Machine-learning estimates, not calculations

Cu₃Au(111) coating on N-terminated Ta₂N(112̄1) | ML-estimated r²SCAN+rVV10 (remark: this method has passed no lab check, and failed one on pairs that react) | work of separation: 2.05 J/m²
cubic Co₂MnSi(111)/orthorhombic ZrGe(001) interface | ML-estimated r²SCAN+rVV10 | work of separation: 4.08 J/m²
cubic HfC(100)/trigonal Te(101̄0) interface | ML-estimated r²SCAN+rVV10 (remark: this method failed a lab check: work of separation) | work of separation: 0.83 J/m²
I4/mcm Nb5Si3(110) on P63/mcm Ti5Si3(10-10) | ML-estimated r²SCAN+rVV10 | work of separation: 4.39 J/m²
tetragonal W₂B(101)/cubic Bi₂Ru₂O₇(111) interface | ML-estimated r²SCAN+rVV10 | work of separation: 3.68 J/m²
orthorhombic SrCO₃(001)/orthorhombic Ta₃N₅(001) interface | ML-estimated r²SCAN+rVV10 | work of separation: 1.42 J/m²
Fd-3m ZrW2(111) on Pm-3m HoMg(110) | ML-estimated r²SCAN+rVV10 | work of separation: 3.47 J/m²
cubic HfMo₂(111)/rhombohedral Al₂O₃(011̄2) interface | ML-estimated r²SCAN+rVV10 (remark: this method failed a lab check: work of separation) | work of separation: 2.25 J/m²
orthorhombic BaZnOS(110)/hexagonal InN(101̄0) interface | ML-estimated r²SCAN+rVV10 | work of separation: 1.64 J/m²
orthorhombic Ti₉Se₂(100)/cubic Rh₂P(111) interface | ML-estimated r²SCAN+rVV10 | work of separation: 4.05 J/m²
P4/nmm ZrS(001) on C2/m CoGe(100) | ML-estimated r²SCAN+rVV10 | work of separation: 1.66 J/m²
cubic Nb(110)/tetragonal RuO₂(100) interface | ML-estimated r²SCAN+rVV10 | work of separation: 5.04 J/m²
Im-3m Na(110) on Cmc21 WP2(010) | ML-estimated r²SCAN+rVV10 | work of separation: 1.4 J/m²
trigonal Rb₂PtC₂(101̄0)/orthorhombic Ca₃Ti₂O₇(110) interface | ML-estimated r²SCAN+rVV10 | work of separation: 0.75 J/m²
tetragonal CoSn₂(101)/cubic NbN(100) interface | ML-estimated r²SCAN+rVV10 | work of separation: 1.42 J/m²
orthorhombic TiGe₂(001)/hexagonal AuSn(101̄0) interface | ML-estimated r²SCAN+rVV10 | work of separation: 1.4 J/m²
R-3m NaHF2(01-12) on Pnma SrCaSn(100) | ML-estimated r²SCAN+rVV10 | work of separation: 0.68 J/m²
cubic AuZn(100)/tetragonal ZnGeP₂(110) interface | ML-estimated r²SCAN+rVV10 (remark: this method failed a lab check: work of separation) | work of separation: 1.75 J/m²
orthorhombic Pd₃B(001)/cubic TiC(100) interface | ML-estimated r²SCAN+rVV10 | work of separation: 2.41 J/m²
F-43m AlP(110) on Fd-3m Ge(100) | ML-estimated r²SCAN+rVV10 | work of separation: 1.4 J/m²
cubic Sr₃SnO(100)/rhombohedral Bi₂Te₃(0001) interface | ML-estimated r²SCAN+rVV10 (remark: this method failed a lab check: work of separation) | work of separation: 1.15 J/m²
I4/m Ti5Te4(110) on Pm-3m HfRu(100) | ML-estimated r²SCAN+rVV10 | work of separation: 2.47 J/m²
Cmce Ga(111) on Pm-3m K3AuO(110) | ML-estimated r²SCAN+rVV10 (remark: this method failed a lab check: work of separation) | work of separation: 1.04 J/m²
monoclinic NbSb₂(101̄)/rhombohedral YOF(0001) interface | ML-estimated r²SCAN+rVV10 (remark: this method failed a lab check: work of separation) | work of separation: 0.25 J/m²
Au(111) on Mo2N(100) (anti-anatase structure) | ML-estimated r²SCAN+rVV10 (remark: this method has passed no lab check, and failed one on pairs that react) | work of separation: 2.65 J/m²
cubic K₂Te(111)/cubic Co₃O₄(111) interface | ML-estimated r²SCAN+rVV10 | work of separation: 1.17 J/m²
cubic PrMg₂(111)/cubic LaPt₂(111) interface | ML-estimated r²SCAN+rVV10 | work of separation: 2.45 J/m²
cubic PrB₆(111)/cubic MgAl₂O₄(111) interface | ML-estimated r²SCAN+rVV10 (remark: this method failed a lab check: work of separation) | work of separation: 2.07 J/m²
trigonal Mg₃Nb₆O₁₁(011̄2)/cubic CdSe(110) interface | ML-estimated r²SCAN+rVV10 | work of separation: 1.15 J/m²
Pnma SrSnO3(010) on Fm-3m MgSe(100) | ML-estimated r²SCAN+rVV10 | work of separation: 1.47 J/m²
orthorhombic CaTi₂O₄(001)/cubic Au(111) interface | ML-estimated r²SCAN+rVV10 | work of separation: 2.07 J/m²
tetragonal CuInSe₂(101)/cubic NaBr(110) interface | ML-estimated r²SCAN+rVV10 | work of separation: 0.28 J/m²